Neural-network predictions for possibly hypothetical materials (not simulated directly):

K4Hf2(O2)F10 (space group Pnnm) by ML-DFT-r2SCAN -> estimated VBM–CBM gap 4.57 eV
K2LiCrAs2 (space group P1) by ML-r²SCANh -> estimated VBM–CBM gap 0.80 eV
Ca3Pd4As4 (space group Immm) by ML-DFT-r2SCAN -> estimated VBM–CBM gap 0.00 eV
Hf2NbNi (space group P4/mmm) by ML-DFT-r2SCAN -> estimated VBM–CBM gap 0.00 eV
SrCr2O7 (space group Cmc21) by ML-DFT-r2SCAN -> estimated VBM–CBM gap 2.68 eV
AgAlSeS (space group P1) by ML-r²SCAN+rVV10 -> estimated VBM–CBM gap 2.19 eV
AgAuAl2Se4 (space group P-1) by ML-TASK -> estimated VBM–CBM gap 2.57 eV
ScIn2Ge6 (space group I41/acd) by ML-DFT-r2SCAN -> estimated VBM–CBM gap 0.00 eV